Machine-learning estimates, not calculations

cubic gallium arsenide, defect pair of Te substituting for As and a Cu interstitial (Te_As–Cu_i) / ML-predicted hybrid DFT (HSE06) / pair binding energy (positive if bound) for (Te_As-Cu_i)^{0} from Te_As^{+} + Cu_i^{-}: 0.54 eV
wurtzite gallium nitride, defect pair of Be substituting for Ga and a Ni interstitial (Be_Ga–Ni_i) / estimated hybrid DFT (HSE06) (remark: shallow levels aren't counted) / (−/0) charge transition level above the VBM: 2.57 eV
wurtzite AlN (P63mc), I on N's site next to a vacancy of Al / ML-predicted hybrid DFT (HSE06) / pair binding energy (positive if bound) for Fermi level at the valence band maximum: 2.59 eV
c-boron nitride, defect pair of Mg substituting for B and a missing B atom (Mg_B–V_B) / ML-hybrid DFT (HSE06) (remark: shallow levels aren't counted) / (3−/2−) charge transition level above the VBM: 3.61 eV
monoclinic hafnium oxide, defect pair of N substituting for O and a Co interstitial (N_O–Co_i) / estimated hybrid DFT (HSE06) (remark: shallow levels aren't counted) / (6+/7+) charge transition level above the VBM: 0.44 eV
monoclinic HZO (HfZrO4) (Pc, no. 7), zirconium divacancy (V_Zr–V_Zr), an ordered alloy / ML-hybrid DFT (HSE06) (remark: shallow levels aren't counted) / (6−/4−) charge transition level above the VBM: 2.48 eV
2H-tungsten diselenide (P6_3/mmc, no. 194), defect pair of K substituting for W and Zn substituting for W (K_W–Zn_W) / surrogate hybrid DFT (HSE06) (remark: shallow levels aren't counted) / (0/+) charge transition level above the VBM: 0.19 eV
monoclinic zirconia (P2_1/c, no. 14), defect pair of La substituting for Zr and Li substituting for Zr (La_Zr–Li_Zr) / ML-predicted hybrid DFT (HSE06) / pair binding energy (positive if bound) for (La_Zr-Li_Zr)^{-} from La_Zr^{-} + Li_Zr^{0}: 1.08 eV
zinc-blende CdTe (F-43m), Be on Cd's site next to interstitial C / ML-estimated hybrid DFT (HSE06) (remark: shallow levels aren't counted) / (0/2+) charge transition level above the VBM: 0.52 eV
α-quartz germanium dioxide, B hopping between interstitial positions, singly positive / surrogate DFT (r2SCAN) / migration barrier: 1.81 eV
C (Fd-3m), Fe on C's site next to Y on C's site / ML-hybrid DFT (HSE06) / pair binding energy (positive if bound) for (Fe_C-Y_C)^{2-} from Fe_C^{-} + Y_C^{-}: 0.52 eV
zinc-blende gallium phosphide, O hopping between interstitial positions, doubly negative / ML-hybrid DFT (HSE06) / migration barrier: 1.81 eV
MgO (Fm-3m), Ti on Mg's site next to interstitial N / estimated hybrid DFT (HSE06) (remark: shallow levels aren't counted) / (0/+) charge transition level above the VBM: 3.58 eV
fluorite ceria, defect pair of a Mn interstitial and a N interstitial (Mn_i–N_i) / estimated hybrid DFT (HSE06) / pair binding energy (positive if bound) for (Mn_i-N_i)^{4+} from Mn_i^{3+} + N_i^{+}: 0.52 eV
zinc-blende SiGe, defect pair of O substituting for Si and Zn substituting for Si (O_Si–Zn_Si), an ordered alloy / estimated hybrid DFT (HSE06) / pair binding energy (positive if bound) for (O_Si-Zn_Si)^{0} from O_Si^{+} + Zn_Si^{-}: 1.25 eV
hexagonal lanthanum oxide (P-3m1, no. 164), defect pair of Ag substituting for La and Be substituting for La (Ag_La–Be_La) / ML-estimated hybrid DFT (HSE06) / pair binding energy (positive if bound) for (Ag_La-Be_La)^{+} from Ag_La^{0} + Be_La^{+}: 1.01 eV
β-Ga2O3 (C2/m), Te on O's site next to interstitial Ni / estimated hybrid DFT (HSE06) (remark: shallow levels aren't counted) / (2+/4+) charge transition level above the VBM: 0.99 eV
bixbyite In2O3 (Ia-3), vacancy of O next to interstitial Cr / ML-hybrid DFT (HSE06) / pair binding energy (positive if bound) for neutral defects: 0.94 eV
HfSiO4 (I41/amd), In on Si's site next to P on Si's site / ML-hybrid DFT (HSE06) / pair binding energy (positive if bound) for Fermi level at the valence band maximum: -0.15 eV
alpha-alumina (R-3c, no. 167), defect pair of a F interstitial and a native O interstitial (F_i–O_i) / ML-estimated hybrid DFT (HSE06) / pair binding energy (positive if bound) for (F_i-O_i)^{+} from F_i^{0} + O_i^{+}: 1.01 eV
quartz (silica) (P3_221, no. 154), defect pair of F substituting for O and Se substituting for O (F_O–Se_O) / estimated hybrid DFT (HSE06) (remark: shallow levels aren't counted) / (−/+) charge transition level below the CBM: 2.77 eV
4H-SiC (P63mc), Au on C's site next to Ge on Si's site / ML-predicted hybrid DFT (HSE06) / pair binding energy (positive if bound) for (Au_C-Ge_Si)^{-} from Au_C^{-} + Ge_Si^{0}: 0.23 eV
wurtzite zinc oxide (P6_3mc, no. 186), defect pair of Ba substituting for Zn and Cu substituting for Zn (Ba_Zn–Cu_Zn) / surrogate hybrid DFT (HSE06) / pair binding energy (positive if bound) for (Ba_Zn-Cu_Zn)^{+} from Ba_Zn^{0} + Cu_Zn^{+}: 0.23 eV
rutile tin dioxide, defect pair of Mg substituting for Sn and Nb substituting for Sn (Mg_Sn–Nb_Sn) / estimated hybrid DFT (HSE06) / pair binding energy (positive if bound) for (Mg_Sn-Nb_Sn)^{0} from Mg_Sn^{-} + Nb_Sn^{+}: 1 eV